Learned estimates of DFT results

GaTiO3 (P63/mmc) by ML-GW (G0W0 from r²SCAN) → predicted energy band gap 1.75 eV
SrAg₂HfF₈ (#10) by ML-HSE06 → predicted energy band gap 4.22 eV
AcAsSe₃ (#11) by ML-HSE06 → predicted energy band gap 1.21 eV
Sr₂Al₃O₆F (#2) by ML-GW (G0W0 from HSE06) → predicted energy band gap 7.86 eV